# Output of a DFT surrogate for known or invented materials (not calculations)

Q: What does ML-HSE06 give for the (211) face of NiPd₃O₈ [P4₃32, no. 212] (from the bulk band edges)?
A: The ionization energy is 8.15 eV.

Task: estimate the ML-r²SCAN result for amorphous P₆₆Co₁₉W₁₅ (remark: a learned potential made the glass).
Answer: density 6.95 g/cc

Q: What does ML-HSE06 on a learned potential's paths give for Sr diffusing interstitially in Sr₄HfTi₃O₁₂ [I4mm, no. 107] (ion charge: 2, path: the easiest)?
A: The migration energy is 0.62 eV.

Task: estimate the ML-HSE06 + spin-orbit coupling result for Al0.3125Ga0.6875As/In0.8125Ga0.1875P on GaAs(001) (remark: this method failed a lab check).
Answer: ΔE_v (Al₀.₃₁₂₅Ga₀.₆₈₇₅As relative to In₀.₈₁₂₅Ga₀.₁₈₇₅P) 0.19 eV

Task: estimate the ML-r²SCAN result for amorphous Al50Y26Si24 oxide (remark: a learned potential made the glass).
Answer: formation energy -3.26 eV/atom

Task: estimate the ML-RPBE result for the (10-1) surface of KDy(CO3)2 [C2/c].
Answer: RPBE-calculated oxygen adsorption energy ΔE_O* 3.00 eV

Task: estimate the ML-r²SCAN result for FeGe on a GaN (0001̄) substrate.
Answer: interfacial energy 1.96 J m⁻²

Q: What does ML-r2SCAN+rVV10 give for amorphous Ge26Te42Se32 (remark: a learned potential made the glass)?
A: The density is 4.89 g/cc.

Q: What does ML-r2SCAN with HSE06 band edges give for a Li-for-Sr substitution in Sr₂GaTaO₆ [I4/m, no. 87] (remark: further charges may be stable)?
A: The transition level ε(0/−1) measured from the VBM is 0.75 eV.

Q: What does ML-r²SCAN give for La₃Al₆Ga₈FeIr₃ [I4/mmm, no. 139]?
A: The estimated band gap is 0.00 eV.

Task: estimate the ML-r²SCAN result for SiO₂/HfO₂ (amorphous, oxide dipole layer with Pr/V = 75/25) (remark: a learned potential made the glass; this method failed a lab check; the HfO2 is largely crystalline).
Answer: ΔV_th -0.464 V

Task: estimate the ML-r2SCAN+rVV10 result for Pm3̄m KZnF₃ (100) on top of P4/nmm ThOS (001) (remark: this method failed a lab check).
Answer: work per unit area to separate the interface into two free surfaces 0.85 J m⁻²

Task: estimate the ML-r2SCAN+rVV10 result for a bilayer of Zr₂AsTe₂ (remark: this method failed a lab check).
Answer: energy per unit area required to separate the layers 0.359 J m⁻²

Task: estimate the ML-r²SCAN result for amorphous C₇₂B₂₀Co₈ (remark: a learned potential made the glass).
Answer: formation energy 0.31 eV/atom

Q: What does ML-r2SCAN+rVV10 give for GdBiOS₂ [P4/nmm, no. 129]?
A: The electron band mass is 0.210 m0.

Task: estimate the ML-r2SCAN+rVV10 result for RbPtUTe₃ [Cmcm, no. 63].
Answer: ΔE_f -0.94 eV/atom

Task: estimate the ML-r²SCAN result for Mn3Tc on amorphous HfO2 (remark: a learned potential made the glass).
Answer: unrelaxed W_sep 2.72 J m⁻²

Q: What does ML-HSE06 give for amorphous Sb7Ge5Se88 (remark: a learned potential made the glass)?
A: The estimated gap without tail states is 2.02 eV.

Task: estimate the ML-r²SCAN result for a neutral missing As atom in Ca₉Ag₁₈Sb₈As₄S₃₆ [R3, no. 146] (in the arsenic-rich limit).
Answer: E_f 1.46 eV

Q: What does ML-r2SCAN+rVV10 give for Rb₃LuP₂ [Ibam, no. 72]?
A: The average LTC at room temperature excluding isotope scattering, from r2SCAN Boltzmann transport calculations is 0.90 W/mK.

Task: estimate the ML-r2SCAN+U result for Ba₃MnO₅ [I4/mcm, no. 140].
Answer: shear modulus 36.9 GPa

Task: estimate the ML-r2SCAN+U result for MnHAsO4·H2O [P21] (at 300 K).
Answer: isotopically pure κ_ph 2.43 W/mK

Task: estimate the ML-HSE06 + spin-orbit coupling result for the interface of In₀.₁₈₇₅Al₀.₀₆₂₅Ga₀.₇₅As with In₀.₉₃₇₅Ga₀.₀₆₂₅P, strained to InP (001) (remark: this method failed a lab check).
Answer: ΔE_v (In₀.₁₈₇₅Al₀.₀₆₂₅Ga₀.₇₅As relative to In₀.₉₃₇₅Ga₀.₀₆₂₅P) 0.50 eV

Q: What does ML-r2SCAN+rVV10 with HSE06 band edges give for an Al-for-Zn substitution in Zn₄TeSe₃ [R3m, no. 160] (at the allowed chemical potentials that minimize its formation energy) (remark: further charges may be stable)?
A: The formation energy with the Fermi level at midgap is 0.14 eV.